Estimates for ideal, clean interfaces

According to estimated r2SCAN+rVV10, P4/nmm InBi(001)/Pm-3m YbIn(110) has an ideal work of separation (W_sep) of 1.04 J m-2.
According to estimated r2SCAN+rVV10, P63mc CdBr2(0001) [4H polytype]/Pnnm InS(010) has an ideal work of separation (W_sep) of 0.18 J m-2.
According to estimated r2SCAN+rVV10, Pn-3m SiC2N4(100)/P63/mmc BaNiO3(11-20) has an ideal work of separation (W_sep) of 0.68 J m-2.
According to estimated r2SCAN+rVV10, I4/mcm Zr2Si(001) on Pm-3m HfRu(100) has an ideal work of separation (W_sep) of 5.69 J m-2.
At the estimated r2SCAN+rVV10 level, P4/mmm FePt(001)/P4/mmm K2PtCl4(111) (remark: this method failed a lab check: work of separation) shows an ideal work of separation (W_sep) of 1.55 J m-2.
At the estimated r2SCAN+rVV10 level, Ga(010) on a scheelite-type PbWO4(101) substrate (remark: this method failed a lab check: a work of adhesion's change between two substrates) shows a separation work of 0.51 J m-2.
At the estimated r2SCAN+rVV10 level, I41/amd Sn(100)/Pmmn Cu3Al(001) shows an ideal work of separation (W_sep) of 1.77 J m-2.
According to estimated r2SCAN+rVV10, I4/mmm Gd2BiO2(101)/I41/a SrZnF4(112) (remark: this method failed a lab check: work of separation) has an ideal work of separation (W_sep) of 1.01 J m-2.
At the estimated r2SCAN+rVV10 level, Pm-3n Nb3Sn(110)/R-3m SrSn2As2(0001) shows an ideal work of separation (W_sep) of 2.45 J m-2.
At the estimated r2SCAN+rVV10 level, P63/mmc Ti2AlC(0001)/Pnma ZrGe(001) shows an ideal work of separation (W_sep) of 3.6 J m-2.
According to estimated r2SCAN+rVV10, Fm-3m YP(100)/P4/nmm TaMoN(001) has an ideal work of separation (W_sep) of 1.23 J m-2.
At the estimated r2SCAN+rVV10 level, P-3m1 TiS2(0001)/Fm-3m GeTe(100) shows an ideal work of separation (W_sep) of 0.41 J m-2.
According to estimated r2SCAN+rVV10, P63/mmc C(0001) on R-3c GaF3(0001) (remark: this method failed a lab check: work of separation) has an ideal work of separation (W_sep) of 0.27 J m-2.
According to estimated r2SCAN+rVV10, I-42m V3S(110)/I-42d CdSiAs2(110) (remark: this method failed a lab check: work of separation) has an ideal work of separation (W_sep) of 1.8 J m-2.
At the estimated r2SCAN+rVV10 level, Pm-3m SrTl(100)/Pnma LaLuO3(100) (remark: this method failed a lab check: work of separation) shows an ideal work of separation (W_sep) of 1 J m-2.
At the estimated r2SCAN+rVV10 level, P4/mmm TiAl(101)/Cmcm ZrGe2(001) shows an ideal work of separation (W_sep) of 2.89 J m-2.
At the estimated r2SCAN+rVV10 level, P63/mmc CaIn2P2(0001) on P42/nmc HfO2(100) shows an ideal work of separation (W_sep) of 0.88 J m-2.
At the estimated r2SCAN+rVV10 level, P4/mmm MnAl(001) on P4/mmm TiAlN2(110) [rock salt (100)] shows an ideal work of separation (W_sep) of 2.27 J m-2.
At the estimated r2SCAN+rVV10 level, Pt3Sn(111) on a TiO2(110) (brookite type) substrate (remark: this method failed a lab check: a work of adhesion's change between two substrates) shows a separation work of 0.91 J m-2.
At the estimated r2SCAN+rVV10 level, P63/mmc CrSb(10-10)/Im-3m Mo(100) shows an ideal work of separation (W_sep) of 3.59 J m-2.
According to estimated r2SCAN+rVV10, Fm-3m HfN(100)/R-3m PdCoO2(01-15) has an ideal work of separation (W_sep) of 3.16 J m-2.
According to estimated r2SCAN+rVV10, P63/m Nb3Se4(10-10)/P-31m Ta2N(10-10) has an ideal work of separation (W_sep) of 1.98 J m-2.
At the estimated r2SCAN+rVV10 level, P63/mmc Lu(10-10)/Pnnm CaCl2(010) (remark: this method failed a lab check: work of separation) shows an ideal work of separation (W_sep) of 0.8 J m-2.
At the estimated r2SCAN+rVV10 level, Fd-3m LuIr2(110)/Fm-3m NdSe(100) shows an ideal work of separation (W_sep) of 2.6 J m-2.
According to estimated r2SCAN+rVV10, I4/m Nb5Se4(110)/Cmcm ScGe(111) has an ideal work of separation (W_sep) of 1.29 J m-2.
According to estimated r2SCAN+rVV10, Fm-3m MnS(100) on Fm-3m Ar(110) has an ideal work of separation (W_sep) of 0.16 J m-2.
According to estimated r2SCAN+rVV10, Ca(001) on HfSi(111) (FeB structure) (remark: this method has passed no lab check, and failed one on pairs that react) has a separation work of 1.74 J m-2.
According to estimated r2SCAN+rVV10, I-42d CdSnAs2(100)/I4/m Ba2CaWO6(110) has an ideal work of separation (W_sep) of 0.61 J m-2.
According to estimated r2SCAN+rVV10, P63/mmc Ti(0001)/P2/c InNbO4(110) (remark: this method failed a lab check: work of separation) has an ideal work of separation (W_sep) of 3.94 J m-2.
At the estimated r2SCAN+rVV10 level, Pmmn Ag3Sn(100) on P21/c SrBiO3(011) (remark: this method failed a lab check: work of separation) shows an ideal work of separation (W_sep) of 0.94 J m-2.
According to estimated r2SCAN+rVV10, P63/mmc Ti(10-10)/P-3m1 La2O3(01-11) (remark: this method failed a lab check: work of separation) has an ideal work of separation (W_sep) of 1.99 J m-2.
At the estimated r2SCAN+rVV10 level, Im-3m Mo(110)/P63/mmc Hf(0001) shows an ideal work of separation (W_sep) of 4.75 J m-2.